Surrogate-model predictions

Crystal & Symmetry & System & Method & Remark & Result \\
\hline
rutile TiO$_2$ & - & vanadium in an interstitial position paired with C in an interstitial position & estimated HSE06 hybrid DFT & shallow levels aren't counted & (+4/+3) CTL below the CBM 1.33 eV \\
monoclinic HfO$_2$ & - & (Ti$_\text{Hf}$–Nb$_\text{Hf}$) defect complex & ML-HSE06 hybrid DFT & shallow levels aren't counted & (+1/0) CTL below the CBM 2.21 eV \\
3C-SiC & F$\bar{4}$3m & (N$_\text{Si}$–Au$_\text{Si}$) defect complex & ML-HSE06 hybrid DFT & shallow levels aren't counted & (+1/0) CTL below the CBM 1.87 eV \\
Si & - & (Mn$_\text{i}$–F$_\text{i}$) defect complex & ML-HSE06 hybrid DFT & shallow levels aren't counted & (+1/0) CTL below the CBM 0.53 eV \\
2H-WSe$_2$ & P6$_3$/mmc & (V$_\text{Se}$–Ge$_\text{W}$) defect complex & estimated HSE06 hybrid DFT & shallow levels aren't counted & (−1/−2) CTL below the CBM 0.5 eV \\
sapphire (Al$_2$O$_3$) & - & (W$_\text{Al}$–Si$_\text{Al}$) defect complex & estimated HSE06 hybrid DFT & shallow levels aren't counted & (+4/+3) CTL below the CBM 6.11 eV \\
GaAs & - & (Fe$_\text{i}$–Hf$_\text{Ga}$) defect complex & surrogate HSE06 hybrid DFT & shallow levels aren't counted & (+2/+1) CTL below the CBM 0.94 eV \\
wurtzite GaN & P63mc & Mn on Ga's site next to Ti on Ga's site & ML-estimated HSE06 hybrid DFT & shallow levels aren't counted & (+2/+1) CTL below the CBM 2.82 eV \\
ZnO & - & (In$_\text{Zn}$–C$_\text{O}$) defect complex & estimated HSE06 hybrid DFT & shallow levels aren't counted & (+5/+3) CTL below the CBM 2.49 eV \\
Si2N2O & Cmc21 & Na on Si's site next to Ti on Si's site & surrogate HSE06 hybrid DFT & shallow levels aren't counted & (−2/−3) CTL below the CBM 3.5 eV \\
bixbyite In2O3 & Ia-3 & La on In's site next to interstitial N & estimated HSE06 hybrid DFT & shallow levels aren't counted & (0/−1) CTL below the CBM 0.37 eV \\
α-quartz SiO2 & P3221 & As on Si's site next to interstitial Na & surrogate HSE06 hybrid DFT & shallow levels aren't counted & (+1/0) CTL below the CBM 4.78 eV \\